About these data: all values are estimated by a machine-learned model of the named method and are neither calculated nor measured. Some random noise has been added.

Entry for B-type pentoxide-type Nb2O5(111) covered first with B at 8.9 atoms per nm² and then with Pd(111) (remark: not checked against measurements): surrogate r2SCAN work of separation (relaxed, with the impurity staying on whichever surface gives the lower energy) = 1.4 J/m2.
Surrogate r2SCAN relaxed work of separation (cost per unit area of detaching the film, with the impurity on the more favourable face) for V(110)/rutile-type TiO2(100) with 11.1 atoms of Cl per square nanometre between film and substrate (remark: not checked against measurements): about 0.3 J/m2.
Surrogate r2SCAN+rVV10 | the Ir(111)/rutile-type OsO2(110) interface after the addition of 11.6 atoms/nm² of Cl (remark: this method has passed no lab check, and failed one on pairs that react) | relaxed separation energy per unit area | about 2.1 J/m²
Result for Tl(0001) deposited over 2.9 H atoms per square nanometre on molybdenum disilicide-type MoSi2(001) (remark: not checked against measurements), surrogate r2SCAN level, work of separation: 0.9 J/m².
As for the Ag(111)/Si-ended A15-type V3Si(111) junction incorporating 3.5 atoms of Cl per square nanometre (remark: not checked against measurements), the impurity-modified work of separation with surrogate r2SCAN comes out at 0.26 J/m2.
In this work, the work of separation (relaxed, with the impurity staying on whichever surface gives the lower energy) for the Al(001)/C49-type HfSi2(111) interface after the addition of C at an areal density of 3.9 nm^-2 (remark: not checked against measurements) at the surrogate r2SCAN level is 1.55 J/m².
Checked the surrogate r2SCAN+rVV10 relaxed separation work for an interface holding C impurities at 6.7e14 cm⁻² between Sb(0001) and CoSi2(110) (fluorite structure) (remark: this method has passed no lab check, and failed one on pairs that react) and got 0.5 J/m².
We consider Cu(111) in contact with MgB2(10-11) (aluminium diboride structure) across an interface containing S impurities at 8.9e14 cm⁻² (remark: not checked against measurements), for which the surrogate r2SCAN relaxed separation energy per unit area is 1.0 J/m2.
The relaxed separation energy per unit area that surrogate r2SCAN assigns to W(110) on anti-rutile-type Ti2N(111) with 1.4e15 atoms/cm² of B between them (remark: not checked against measurements) is 3.3 J/m2.
For the relaxed work of separation (cost per unit area of detaching the film, with the impurity on the more favourable face) of Ag(111) on Fe2P-type Pd2Si(11-21) with C at 0.87 monolayer coverage trapped beneath the film (remark: this method has passed no lab check, and failed one on pairs that react), surrogate r2SCAN+rVV10 yields about 1.26 J/m2.
Result for the Pb(001)-on-ζ-Fe2N-type Mo2C(101) interface carrying 8.6e14 atoms/cm² of Cl (remark: not checked against measurements), surrogate r2SCAN level, relaxed adhesion energy (work per area to split the interface, minimized over which surface keeps the impurity): 0.26 J/m².
The surrogate r2SCAN interfacial work of separation (both surfaces relaxed, impurity retained by the one that binds it more strongly) for Bi(0001) on fluorite-type NiSi2(110) with 8.2e14 atoms/cm² of Ti between them (remark: not checked against measurements) is 1.66 J/m2.
The surrogate r2SCAN+rVV10 data give the relaxed separation work for the Ag(111)-on-TiSi-ended Ti5Si3(10-11) (Mn5Si3 structure) interface carrying a sheet density of 2.5e14 B atoms per cm² (remark: this method has passed no lab check, and failed one on pairs that react) as 2.1 J/m2.
With exchange and correlation described by surrogate r2SCAN, the relaxed separation work (lower of the values for leaving the impurity on the film or on the substrate) for a layer of NiAl(110) on a substrate of NiSi(111) (MnP structure) with B impurities at 2.6e14 cm⁻² sandwiched between them (remark: not checked against measurements) is 2.7 J/m².
For a layer of Pt(111) on a substrate of O-ended delafossite-type PtCoO2(0001) with 0.43 ML of B sandwiched between them (remark: this method has passed no lab check, and failed one on pairs that react), the work of separation (relaxed, with the impurity staying on whichever surface gives the lower energy) expected from surrogate r2SCAN+rVV10 is about 3.8 J/m2.
Surrogate r2SCAN | the NiAl(110)/molybdenum disilicide-type MoSi2(001) interface after the addition of O at a coverage of 0.40 ML (remark: not checked against measurements) | relaxed film-substrate work of separation | 1.72 J/m2
